# Surrogate-model predictions for possibly hypothetical materials

compound  symmetry  case  method  remark  result
AlPO4  Cmmm  neutral O monovacancy, μ_O at the O-rich limit  ML-r²SCAN  -  E_f 5.3 eV
LaMnInTe3  Pnma  -  ML-r2SCAN+rVV10  -  E_f -1.0 eV/atom
double-layer LiInI4  -  -  ML-r2SCAN+rVV10  this method failed a lab check  work of separation 0.18 J/m²
titanium chromium oxide TiCrO6  P4/mmm  -  ML-r²SCAN  -  G-modulus 30 GPa
barium actinium silver sulfide BaAcAgS3  Pnma  absolute temperature 300 K  ML-r2SCAN+rVV10  -  phonon thermal conductivity of the isotopically pure crystal 1.6 W m⁻¹ K⁻¹
glassy SiLaYAlOx (Si:La:Y:Al = 30:26:23:21)  -  -  an ML model of a learned potential  -  density ρ 4.3 g/cm3
AuAl2 (111)/monolayer PtTe2  -  -  ML-r2SCAN+rVV10  -  work per unit area to rigidly separate the interface 0.9 J/m²
TiIrSn intermetallic  Cm  temperature: 300  ML-r²SCAN  -  average lattice thermal conductivity κL at 300 K without isotope scattering (Boltzmann transport equation, r2SCAN) 9 W m⁻¹ K⁻¹